Machine-learning estimates, not calculations

formula & space group & system & theory & remark & trap level E$_t$ − E$_v$ (-1/-3) [eV] \\
\hline
monoclinic hafnium oxide & No. 14 & vacancy on the hafnium sublattice neighboring aluminum at the hafnium position & estimated HSE06 & shallow levels aren't counted & 2.05 \\